Estimates, from a fitted model

- C4I2K2Na6O5: ML-estimated highest zone-centre phonon frequency ~ 1500 cm⁻¹